Approximate values from a learned model for real and hypothetical materials (not calculations)

an ML model of a dielectric-dependent hybrid + spin-orbit coupling gives SrZr0.5Hf0.5O3/SrSnO3 on SrZr0.75Hf0.25O3(001) (remark: this method failed a lab check) a VBM of SrZr0.5Hf0.5O3 relative to SrSnO3 of 0.06 eV. an ML model of a dielectric-dependent hybrid + spin-orbit coupling gives Ba0.5Ca0.5Zr0.5Hf0.5O3/K0.5Ag0.5NbO3 on KNbO3(001) (remark: this method failed a lab check) a VBM of Ba0.5Ca0.5Zr0.5Hf0.5O3 relative to K0.5Ag0.5NbO3 of -0.74 eV. an ML model of a dielectric-dependent hybrid + spin-orbit coupling gives β-AlIn0.25Ga0.75O3/β-Al1.5In0.5O3 on β-Al0.5Ga1.5O3(010) (remark: this method failed a lab check) a VBM of β-AlIn0.25Ga0.75O3 relative to β-Al1.5In0.5O3 of 0.16 eV. an ML model of a dielectric-dependent hybrid + spin-orbit coupling predicts that the junction between PbHf0.25Sn0.75O3 and SrZrO3, pseudomorphic on BaSn0.5Ge0.5O3(001) (remark: this method failed a lab check) has a VBM of PbHf0.25Sn0.75O3 relative to SrZrO3 of 1.06 eV.